Machine-learning estimates, not calculations

Compound, Method, Remark, Work of separation [J/m^2]
film of Pmc21 ScAlN2(010) [wurtzite (10-10)] on Fm-3m Rb2O(110), ML-estimated r²SCAN+rVV10, -, 1.7
film of Pm-3m HoRh(110) on F-43m ScNiSb(110), ML-estimated r²SCAN+rVV10, this method failed a lab check: work of separation, 2.6